Neural-network predictions for real and hypothetical materials:

Ba3Ir(CN)3 (No. 176), S_N center, in the growth environment that most promotes this defect by ML-r2SCAN with HSE06 band edges (remark: further charges may be stable) → energy of defect formation with the Fermi level at the gap centre 3.05 eV
As2O2(SO4) (C2/c), interstitial Cu by an ML model of the study of a defect (r2SCAN, against HSE06's band edges) (remark: further charges may be stable) → defect formation energy (DFE) with E_F at the center of the band gap, under defect-favoring growth conditions 1.98 eV
Zn2OS (No. 122), Hg_Zn center, in the growth environment that most promotes this defect by ML-r2SCAN with HSE06 band edges (remark: further charges may be stable) → energy of defect formation with the Fermi level at the gap centre 0.91 eV
AgZn2GaSe4 (No. 121), H_i center, in the growth environment that most promotes this defect by ML-r2SCAN with HSE06 band edges (remark: further charges may be stable) → energy of defect formation with the Fermi level at the gap centre 1.63 eV
BaCdTe2 (No. 140), N_Te center by an ML model of the study of a defect (r2SCAN+rVV10, against HSE06's band edges, with one trapped carrier's self-interaction removed) (remark: further charges may be stable) → defect formation energy (DFE) with E_F at the center of the band gap, under defect-favoring growth conditions 3.44 eV
Ag2In2Se3S (C2), interstitial Cu by an ML model of the study of a defect (r2SCAN+rVV10, against HSE06's band edges) (remark: further charges may be stable) → defect formation energy (DFE) with E_F at the center of the band gap, under defect-favoring growth conditions 0.85 eV
MgSeO3 (magnesium selenite) (No. 62), Al_Mg center, in the growth environment that most promotes this defect by ML-r2SCAN with HSE06 band edges (remark: further charges may be stable) → energy of defect formation with the Fermi level at the gap centre 1.88 eV
Mg2CdSeS2 (No. 36), Ag_i center by an ML model of the study of a defect (r2SCAN+rVV10, against HSE06's band edges) (remark: further charges may be stable) → defect formation energy (DFE) with E_F at the center of the band gap, under defect-favoring growth conditions 1.04 eV
GaAs (P63mc), As vacancy, in the growth that favours it most by ML-r2SCAN with HSE06 band edges (remark: further charges may be stable) → energy of defect formation with the Fermi level at the gap centre 2.68 eV
orthorhombic barium indate, Cl_O center, in the growth environment that most promotes this defect by ML-r2SCAN with HSE06 band edges (remark: further charges may be stable) → energy of defect formation with the Fermi level at the gap centre 1.00 eV
Ag2CdGeTe2Se2 (C2), O on Se's site, in the growth that favours it most by ML-r2SCAN+rVV10 with HSE06 band edges (remark: further charges may be stable) → energy of defect formation with the Fermi level at the gap centre 1.17 eV
La3Ga5O12 (lanthanum gallium garnet) (No. 230), La_Ga center, in the growth environment that most promotes this defect by ML-r2SCAN with HSE06 band edges (remark: further charges may be stable) → energy of defect formation with the Fermi level at the gap centre 1.70 eV